- hexagonal ScTiAl (P6_3/mmc, hexagonal): ML-DFT-r2SCAN shear modulus 62 GPa
- TiSb2(101)/MgRh2O4(111) interface: ML-r2SCAN+rVV10 with HSE06 band edges (remark: this method failed a lab check) φBn 1.12 eV